Surrogate-model predictions

With surrogate HSE06, we obtain for Al at a site normally held by Hf with one Zr atom in place of a host Si atom as its nearest neighbour in hafnon, HfSiO4 (remark: shallow levels aren't counted) a thermodynamic charge transition level (+1/0) from the valence band of 0.54 eV.

With estimated HSE06, we obtain for a nearest-neighbor pair of a Li_i interstitial and Ga replacing a N atom in wurtzite AlN (remark: shallow levels aren't counted) a +5/+4 level relative to the VBM of 0.44 eV.

With ML-predicted HSE06, we obtain for a vacancy on the Al site next to the Al vacancy in corundum (Al2O3) (remark: shallow levels aren't counted) a +1/0 level, VBM-referenced of 0.92 eV.

Calculations on lithium replacing an indium atom paired with a V_P vacancy in zinc-blende InP in F-43m with ML-estimated HSE06 (remark: shallow levels aren't counted) yield a transition level above valence band (+1/-1) of 0.77 eV.